Ag₂GeS₃ (P2₁2₁2₁), Vac_S; ML-HSE (remark: further charges may be stable); (0/-) defect level above the top of the valence band: 1.52 eV
SrZr(PO₄)₂ (P1̄), Dy_Zr; ML-DD-RSH-CAM (remark: further charges may be stable; 4f levels left out); (0/-) defect level above the top of the valence band: 2.34 eV
BaMnGe₂S₆ (C2/c), Li_Mn; ML-r2SCAN with HSE06 band edges (remark: further charges may be stable); (0/-) defect level above the top of the valence band: 0.57 eV
AuPO4 (C2/c), C on P's site; ML-r2SCAN with HSE06 band edges (remark: further charges may be stable); (0/-) defect level above the top of the valence band: 1.76 eV
ZnSn(BO3)2 (R-3), B vacancy; ML-HSE (remark: further charges may be stable); (0/-) defect level above the top of the valence band: 2.81 eV
CaY₂GeO₆ (Imm2), N_O; ML-HSE (remark: further charges may be stable); (0/-) defect level above the top of the valence band: 1.89 eV
barium magnesium tantalum selenide Ba₃MgTa₂Se₉ (P6₃/mmc), Vac_Ta; ML-HSE (remark: further charges may be stable); (0/-) defect level above the top of the valence band: 0.58 eV
AgCuHgSnS₄ (I4̄), N_S; ML-HSE (remark: further charges may be stable); (0/-) defect level above the top of the valence band: 0.22 eV
NbSeCl3 (P2/c), O on Cl's site; ML-HSE (remark: further charges may be stable); (0/-) defect level above the top of the valence band: 1.09 eV
GeC (P6₃mc), vanadium atom occupying a Ge lattice site; ML-HSE (remark: further charges may be stable); (0/-) defect level above the top of the valence band: 1.69 eV
Mg2Al4Si5O18 (Cccm), Cu on Mg's site; ML-HSE (remark: further charges may be stable); (0/-) defect level above the top of the valence band: 4.20 eV
AgAlTeSe (I2₁2₁2₁), C_Te; ML-r2SCAN+rVV10 with HSE06 band edges (remark: further charges may be stable); (0/-) defect level above the top of the valence band: 0.36 eV
IrSbSe₄ (P2₁/c), Sb_Ir; ML-HSE (remark: further charges may be stable); (0/-) defect level above the top of the valence band: 0.87 eV
aluminum antimonide AlSb (F4̄3m), N_Sb; ML-DD-RSH-CAM (remark: further charges may be stable); (0/-) defect level above the top of the valence band: 1.28 eV
ordered W₀.₅Mo₀.₅S₂ (P6̄m2), Yb_W; ML-r2SCAN+rVV10 with HSE06 band edges (remark: further charges may be stable); (0/-) defect level above the top of the valence band: 0.28 eV
calcium hafnium oxide Ca₆HfO₈ (Fm3̄m), Mg_Ca; ML-HSE (remark: further charges may be stable); (0/-) defect level above the top of the valence band: 5.74 eV
barium cobalt sulfide BaCoS₂ (P2₁/m), Vac_Ba; ML-HSE (remark: further charges may be stable); (0/-) defect level above the top of the valence band: 0.36 eV
ordered K₃GeBTe₁.₂₅S₃.₇₅ (P1), Li_Ge; ML-r2SCAN+rVV10 with HSE06 band edges (remark: further charges may be stable); (0/-) defect level above the top of the valence band: 1.11 eV
ekanite (Ca₂ThSi₈O₂₀), Li_Ca; ML-HSE (remark: further charges may be stable); (0/-) defect level above the top of the valence band: 1.16 eV
Mg₂Si₅N₈ (Cc), Nᵢ; ML-r2SCAN with HSE06 band edges (remark: further charges may be stable); (0/-) defect level above the top of the valence band: 2.53 eV
Ba₃Si₂As₄ (C2/c), Vac_As; ML-r2SCAN with HSE06 band edges (remark: further charges may be stable); (0/-) defect level above the top of the valence band: 1.45 eV
Na₅Nd₄Hf₄O₁₆F (I4̄), Vac_Nd; ML-DD-RSH-CAM (remark: further charges may be stable; 4f levels left out); (0/-) defect level above the top of the valence band: 2.21 eV
zinc beryllium telluride Zn₃BeTe₄ (P4̄3m), Li_Zn; ML-r2SCAN with HSE06 band edges (remark: further charges may be stable); (0/-) defect level above the top of the valence band: 0.09 eV
alpha-Mg₃N₂, Li_Mg; ML-r2SCAN with HSE06 band edges (remark: further charges may be stable); (0/-) defect level above the top of the valence band: 0.84 eV
CsVOF₄ (Pnma), Si_V; ML-HSE (remark: further charges may be stable); (0/-) defect level above the top of the valence band: 3.07 eV
hafnium tin oxide HfSnO₄ (Cmmm), C_O; ML-r2SCAN with HSE06 band edges (remark: further charges may be stable); (0/-) defect level above the top of the valence band: 2.86 eV
ordered MgSn₀.₅Si₀.₅As₂ (I4̄), P_Si; ML-r2SCAN+rVV10 with HSE06 band edges (remark: further charges may be stable); (0/-) defect level above the top of the valence band: 1.63 eV
La₂O₂Se (P3̄m1), Mg_La; ML-HSE (remark: further charges may be stable); (0/-) defect level above the top of the valence band: 0.32 eV
pyrochlore La₂Zr₂O₇, Mn_O; ML-r2SCAN with HSE06 band edges (remark: further charges may be stable); (0/-) defect level above the top of the valence band: 3.89 eV
Sr6ZrSe8 (Fm-3m), Se vacancy; ML-HSE (remark: further charges may be stable); (0/-) defect level above the top of the valence band: 2.96 eV
Cs5Ag2AsI2O5 (C2/c), Cs vacancy; ML-HSE (remark: further charges may be stable); (0/-) defect level above the top of the valence band: 0.48 eV
ordered AlAs₀.₇₅P₀.₂₅ (P4̄3m), Asᵢ; ML-r2SCAN with HSE06 band edges (remark: further charges may be stable); (0/-) defect level above the top of the valence band: 1.36 eV